Machine-learning estimates

When double-layer AlGeS is calculated with ML-r²SCAN+rVV10 (remark: this method failed a lab check), the W_sep is 0.249 J/m^2.
When bilayer NbRu2Te2 is calculated with ML-r²SCAN+rVV10 (remark: this method failed a lab check), the W_sep is 0.390 J/m^2.
We ran ML-r²SCAN+rVV10 on double-layer RbBiP2Te6 (remark: this method failed a lab check) and found that its W_sep is 0.271 J/m^2.
We ran ML-r²SCAN+rVV10 on bilayer Ti2TaTe2 (remark: this method failed a lab check) and found that its W_sep is 0.400 J/m^2.
When bilayer NbTe4I is calculated with ML-r²SCAN+rVV10 (remark: this method failed a lab check), the W_sep is 0.284 J/m^2.
We ran ML-r²SCAN+rVV10 on double-layer Li2Hf(OH)6 (remark: this method failed a lab check) and found that its W_sep is 0.504 J/m^2.
When bilayer CrHCl is calculated with ML-r²SCAN+rVV10 (remark: this method failed a lab check), the W_sep is 0.255 J/m^2.
When double-layer Nb3RhSe8 is calculated with ML-r²SCAN+rVV10 (remark: this method failed a lab check), the W_sep is 0.356 J/m^2.
When double-layer CaCl2O4 is calculated with ML-r²SCAN+rVV10 (remark: this method failed a lab check), the W_sep is 0.309 J/m^2.
We ran ML-r²SCAN+rVV10 on double-layer TaOsTe4 (remark: this method failed a lab check) and found that its W_sep is 0.364 J/m^2.
When double-layer Cr2Se3 is calculated with ML-r²SCAN+rVV10 (remark: this method failed a lab check), the W_sep is 0.344 J/m^2.
We ran ML-r²SCAN+rVV10 on double-layer RhTe (remark: this method failed a lab check) and found that its W_sep is 0.690 J/m^2.
When double-layer V6AgS6 is calculated with ML-r²SCAN+rVV10 (remark: this method failed a lab check), the W_sep is 0.408 J/m^2.
When double-layer MnI2 is calculated with ML-r²SCAN+rVV10 (remark: this method failed a lab check), the W_sep is 0.198 J/m^2.
We ran ML-r²SCAN+rVV10 on bilayer MnCuP2S6 (remark: this method failed a lab check) and found that its W_sep is 0.258 J/m^2.
We ran ML-r²SCAN+rVV10 on double-layer GeTeS (remark: this method failed a lab check) and found that its W_sep is 0.265 J/m^2.
When double-layer TaIrAs4 is calculated with ML-r²SCAN+rVV10 (remark: this method failed a lab check), the W_sep is 0.430 J/m^2.
We ran ML-r²SCAN+rVV10 on bilayer NbSeS (remark: this method failed a lab check) and found that its W_sep is 0.370 J/m^2.
We ran ML-r²SCAN+rVV10 on double-layer ZrPdTe5 (remark: this method failed a lab check) and found that its W_sep is 0.367 J/m^2.
We ran ML-r²SCAN+rVV10 on double-layer VTe2Br2 (remark: this method failed a lab check) and found that its W_sep is 0.240 J/m^2.
We ran ML-r²SCAN+rVV10 on double-layer TaAlTe3 (remark: this method failed a lab check) and found that its W_sep is 0.294 J/m^2.
We ran ML-r²SCAN+rVV10 on double-layer NaNbCl6 (remark: this method failed a lab check) and found that its W_sep is 0.219 J/m^2.
When double-layer TiTeSe is calculated with ML-r²SCAN+rVV10 (remark: this method failed a lab check), the W_sep is 0.331 J/m^2.
We ran ML-r²SCAN+rVV10 on double-layer PbBi2Te4 (remark: this method failed a lab check) and found that its W_sep is 0.307 J/m^2.
We ran ML-r²SCAN+rVV10 on double-layer LiMn2S4 (remark: this method failed a lab check) and found that its W_sep is 0.383 J/m^2.
When double-layer V2AgS4 is calculated with ML-r²SCAN+rVV10 (remark: this method failed a lab check), the W_sep is 0.438 J/m^2.
We ran ML-r²SCAN+rVV10 on double-layer NbPdTe5 (remark: this method failed a lab check) and found that its W_sep is 0.357 J/m^2.
We ran ML-r²SCAN+rVV10 on double-layer BiOI (remark: this method failed a lab check) and found that its W_sep is 0.270 J/m^2.
We ran ML-r²SCAN+rVV10 on double-layer Ca2CuO2Br2 (remark: this method failed a lab check) and found that its W_sep is 0.274 J/m^2.
When bilayer TiOTe is calculated with ML-r²SCAN+rVV10 (remark: this method failed a lab check), the W_sep is 0.328 J/m^2.
When double-layer NiTeS4 is calculated with ML-r²SCAN+rVV10 (remark: this method failed a lab check), the W_sep is 0.322 J/m^2.
We ran ML-r²SCAN+rVV10 on double-layer AgC6N6H4O2 (remark: this method failed a lab check) and found that its W_sep is 0.257 J/m^2.